Rough figures, taken from calculations and perturbed at random

- monoclinic zirconia (P2$_{1}$/c), silicon-for-zirconium substitution: approximate hybrid DFT (HSE06) (remark: some electrons of Si_Zr(-2) may be the host's own) transition level above valence band (-1/-2) 5.44 eV
- 2H-molybdenum disulfide (P6$_{3}$/mmc), oxygen-fluorine pair (O$_{S}$–F$_{S}$): approximate hybrid DFT (HSE06) transition level above valence band (0/-1) 1.92 eV